Approximate values from a learned model for real and hypothetical materials.

We ran ML-r²SCAN on a neutral missing palladium atom (VPd) in CoNiPd<sub>14</sub> (space group #38) (Pd-rich) and found that its variation of the total magnetic moment is -0.51 μB.

When a neutral missing vanadium atom (Va<sub>V</sub>) in VGe<sub>8</sub>N<sub>7</sub> (space group #65) (V-rich) is calculated with ML-r²SCAN, the variation of the total magnetic moment is 1.58 μB.

When a neutral N vacancy in Rb6Nb2BrN2 (space group Pm) (N-rich) is calculated with ML-r²SCAN, the variation of the total magnetic moment is 0.09 μB.

When a neutral missing oxygen atom (VO) in Ba<sub>2</sub>Ge<sub>3</sub>O<sub>8</sub> (space group #14) (O-rich) is calculated with ML-r²SCAN, the variation of the total magnetic moment is -0.01 μB.

When a neutral missing hafnium atom (VHf) in HfB<sub>4</sub> (space group #127) (Hf-rich) is calculated with ML-r²SCAN, the variation of the total magnetic moment is 0.00 μB.

We ran ML-r²SCAN+rVV10 on a neutral missing selenium atom (VSe) in TaSe<sub>2</sub> (space group #12) (Se-rich) and found that its variation of the total magnetic moment is 0.00 μB.

When a neutral missing tellurium atom (VTe) in Fe<sub>2</sub>TeO<sub>6</sub> (space group #136) (Te-rich) is calculated with ML-r²SCAN+U, the variation of the total magnetic moment is 1.27 μB.

When a neutral Pr vacancy in Pr2Ir2O7 (space group Fd-3m) (Pr-rich) is calculated with ML-r²SCAN (remark: 4f moments left out), the variation of the total magnetic moment is 1.43 μB.